Surrogate-model predictions

| compound | theory | remark | W_sep [J m-2] |
|---|---|---|---|
| Pnnm FeSe2(001) on Pnma TlAgTe(101) | estimated r²SCAN+rVV10 | - | 0.76 |
| cubic ZrIr3(110) covered by hexagonal Pt2Ge(10-11) | estimated r²SCAN+rVV10 | - | 3.95 |
| I41md NbAs(001) on Cmcm CaAg(010) | estimated r²SCAN+rVV10 | - | 2.05 |
| orthorhombic Bi2TeO5(100) covered by cubic CoGa(110) | estimated r²SCAN+rVV10 | this method failed a lab check: work of separation | 0.67 |